Approximate values from a learned model for real and hypothetical materials (not simulated directly):

Calculations on H at an interstitial site (H_i) in S2Ti (R-3m) with ML-HSE (remark: further charges may be stable) yield a (0/1+) defect level above the top of the valence band of 0.7 eV.
With ML-r2SCAN with HSE06 band edges, we obtain for H substituting for O (H_O) in O2Po (Fm-3m) (remark: further charges may be stable) a (0/1+) defect level above the top of the valence band of 2.5 eV.
Calculations on interstitial F (F_i) in BaF8Ga2 (C2/m) with ML-r2SCAN with HSE06 band edges (remark: further charges may be stable) yield a (0/1+) defect level above the top of the valence band of 1.5 eV.
With ML-HSE, we obtain for Na substituting for Ca (Na_Ca) in Ca6GaN5 (P63/mcm) (remark: further charges may be stable) a (0/1+) defect level above the top of the valence band of 0.3 eV.
With ML-r2SCAN with HSE06 band edges, we obtain for a Ca-site vacancy (V_Ca) in CaGeO3 (I41/a) (remark: further charges may be stable) a (0/1+) defect level above the top of the valence band of 1.1 eV.
Calculations on O substituting for As (O_As) in AsGa (F-43m) with ML-HSE (remark: further charges may be stable) yield a (0/1+) defect level above the top of the valence band of 0.7 eV.
With ML-HSE, we obtain for Te on Zn's site in Zn5Te4O (Imm2) (remark: further charges may be stable) a (0/1+) defect level above the top of the valence band of 0.4 eV.
Calculations on O on As's site in HfCoAs (F-43m) with ML-HSE (remark: further charges may be stable) yield a (0/1+) defect level above the top of the valence band of 0.4 eV.
Calculations on Sb substituting for Ge (Sb_Ge) in BaCu2GeS4 (P3121) with ML-HSE (remark: further charges may be stable) yield a (0/1+) defect level above the top of the valence band of 1.2 eV.
With ML-r2SCAN with HSE06 band edges, we obtain for interstitial Fe in YFeSc2O6 (P21) (remark: further charges may be stable) a (0/1+) defect level above the top of the valence band of 3.4 eV.
With ML-r2SCAN with HSE06 band edges, we obtain for Hf substituting for Al (Hf_Al) in AlAs4FeLi2O14 (I-42m) (remark: further charges may be stable) a (0/1+) defect level above the top of the valence band of 3.6 eV.
Calculations on N substituting for Se (N_Se) in Ag2CdS2Se2Sn (Fmm2) with ML-HSE (remark: further charges may be stable) yield a (0/1+) defect level above the top of the valence band of 0.0 eV.